# A fitted model's guesses for materials that may not exist

Q: What does ML-r²SCAN give for a (101) slab of Hf<sub>2</sub>Zr<sub>3</sub>Si<sub>4</sub> (P4<sub>1</sub>2<sub>1</sub>2)?
A: The surface energy is 2.04 J m-2.

Task: estimate the ML-r²SCAN result for a (211) slab of CaPd<sub>4</sub>Al (P4/mmm).
Answer: surface energy 1.32 J m-2